{"formula": "Cu2NbTi3", "sg": "P4mm", "xc": "ML-r2SCAN", "avg. Im ε_inter for λ from 800 to 2500 nm": 42.5}
{"formula": "BaO6Ta2", "sg": "Pnma", "case": "temperature: 300 K", "xc": "ML-r2SCAN", "frequency below which phonons contribute 50% of κL [1/cm]": 63.3}